{"compound": "AlP", "space_group": "F-43m", "system": "oxygen dopant on a phosphorus site (O_P)", "method": "ML-DD-RSH-CAM", "remark": "further charges may be stable", "(-/0) defect level above the top of the valence band [eV]": 2.20}
{"compound": "MgZnTe₂", "space_group": "P-4m2", "system": "zinc-on-tellurium antisite (Zn_Te)", "method": "ML-r²SCAN+rVV10 with HSE06 band edges", "remark": "further charges may be stable", "(-/0) defect level above the top of the valence band [eV]": 1.92}
{"compound": "beta-Li₃BN₂", "system": "beryllium dopant on a boron site (Be_B)", "method": "ML-r²SCAN with HSE06 band edges", "remark": "further charges may be stable", "(-/0) defect level above the top of the valence band [eV]": 1.09}
{"compound": "Mg₂NiO₃", "space_group": "Cc", "system": "oxygen-on-nickel antisite (O_Ni)", "method": "ML-r²SCAN with HSE06 band edges", "remark": "further charges may be stable", "(-/0) defect level above the top of the valence band [eV]": 2.27}
{"compound": "RbCl₃", "space_group": "Pnma", "system": "fluorine dopant on a chlorine site (F_Cl)", "method": "ML-HSE", "remark": "further charges may be stable", "(-/0) defect level above the top of the valence band [eV]": 2.41}
{"compound": "Mg₃CdSb₈", "space_group": "C222", "system": "interstitial cadmium (Cdᵢ)", "method": "ML-r²SCAN+rVV10 with HSE06 band edges", "remark": "further charges may be stable", "(-/0) defect level above the top of the valence band [eV]": 1.25}
{"compound": "YMn₂S₄", "space_group": "P-1", "system": "phosphorus dopant on a sulfur site (P_S)", "method": "ML-r²SCAN with HSE06 band edges", "remark": "further charges may be stable", "(-/0) defect level above the top of the valence band [eV]": 0.62}
{"compound": "SrMg(AsO₄)F", "space_group": "C2/c", "system": "carbon dopant on an oxygen site (C_O)", "method": "ML-r²SCAN with HSE06 band edges", "remark": "further charges may be stable", "(-/0) defect level above the top of the valence band [eV]": 4.25}